Neural-network predictions for possibly hypothetical materials (not calculations).

## FeAg2BiTa (P21/c)
ML-r2SCAN+rVV10 results
Im ε_inter at ħω = 5 eV: 8.2

## MgRh6Ga (Amm2, #38)
ML-r²SCAN results
Im ε_inter at ħω = 5 eV: 6.2

## Cu2Se4AlSn (R-3m, #166)
ML-r²SCAN results
Im ε_inter at ħω = 5 eV: 9

## ScZrN (P63mc, #186)
ML-r²SCAN results
Im ε_inter at ħω = 5 eV: 7.0

## Sc2PdPt3Al2 (P-4m2, #115)
ML-r²SCAN results
Im ε_inter at ħω = 5 eV: 12

## SrSc4Ni2Pd4Rh8 (P-1)
ML-r²SCAN results
Im ε_inter at ħω = 5 eV: 7.7

## ordered Mg1.5Zn3.5InAgAu2 (P1, #1)
ML-r²SCAN results
Im ε_inter at ħω = 5 eV: 2.8

## Sr2Pd3Ni2 (C2/m, #12)
ML-r²SCAN results
Im ε_inter at ħω = 5 eV: 4.6

## SiPd6 (R-3m, #166)
ML-r²SCAN results
Im ε_inter at ħω = 5 eV: 5.7

## ordered Sc2Mg0.5Zn2.5 (P4/mmm, #123)
ML-r²SCAN results
Im ε_inter at ħω = 5 eV: 7.3

## Zr3AtP (Cmcm, #63)
ML-r²SCAN results
Im ε_inter at ħω = 5 eV: 9

## MgMn2Zn5Ga3Se3 (P3m1, #156)
ML-r²SCAN results
Im ε_inter at ħω = 5 eV: 7.9

## Pd2WMo (Fm-3m)
ML-r²SCAN results
Im ε_inter at ħω = 5 eV: 10

## In5Se7 (C2/m, #12)
ML-r²SCAN results
Im ε_inter at ħω = 5 eV: 11

## I3AgN (Cmcm, #63)
ML-r2SCAN+rVV10 results
Im ε_inter at ħω = 5 eV: 3.4

## YSc2Ir9 (P4/mmm, #123)
ML-r²SCAN results
Im ε_inter at ħω = 5 eV: 12